Estimated by a model fitted to DFT

Copper in an interstitial position next to aluminum on the silicon site in 4H-silicon carbide was studied in surrogate DFT-HSE06, where its pair binding energy (Al_Si (q = -1) + Cu_i (q = +1) -> (Al_Si–Cu_i) (q = 0), positive if bound) equals 0.85 eV.
Within surrogate DFT-HSE06, tungsten on the hafnium site next to boron on the hafnium site in o-hafnium oxide [Pca2_1] (remark: shallow levels aren't counted) is found to have a (+1/0) defect level above the top of the valence band of 3.37 eV.
Li on Si's site next to Mg on Si's site in β-Si3N4 [P63/m] was studied in ML-DFT-HSE06, where its pair binding energy (E_F at midgap, positive if bound) equals -1.86 eV.
Within surrogate DFT-r2SCAN, vacancy-assisted diffusion of substitutional manganese on zirconium sites in tetragonal zirconia (q = -4) is found to have a migration barrier of 2.94 eV.